Within ML-r2SCAN+rVV10 with HSE06 band edges, the AgCuS(100) [Cmcm]/LaBr₃(101̄1) [P6₃/m] interface is found to have a barrier height for holes going from AgCuS to LaBr₃ of 2.31 eV. Within ML-r2SCAN+rVV10 with HSE06 band edges, the Cu₃TaTe₄(100) [P4̄3m]/Rb₂SnCl₆(110) [Fm3̄m] interface is found to have a barrier height for holes going from Cu₃TaTe₄ to Rb₂SnCl₆ of 3.31 eV.